Approximate values from a learned model for known or invented materials (not first-principles results)

[ML-r²SCAN] CuAuMn2 (space group P4/mmm, no. 123): estimated E_g = 0.00 eV
[ML-r²SCAN] Tc4GaAl (space group Cmmm): estimated E_g = 0.00 eV
[ML-r²SCAN] Rh3Ir4Mn2La6Sr3 (space group P4/mmm, no. 123): estimated E_g = 0.00 eV
[ML-r²SCAN] Mg2HF3 (space group Amm2, no. 38): estimated E_g = 6.14 eV
[ML-r2SCAN+rVV10] BiGaHgSe (space group P-62m, no. 189): estimated E_g = 0.00 eV
[ML-r²SCAN] Nb2VCo6Sb3 (space group P3m1): estimated E_g = 0.00 eV
[ML-r2SCAN+rVV10] Sn3Ca3BaSe7 (space group P4mm, no. 99): estimated E_g = 0.40 eV
[ML-r²SCAN] Sr2Au5Sb3 (space group Ibam): estimated E_g = 0.00 eV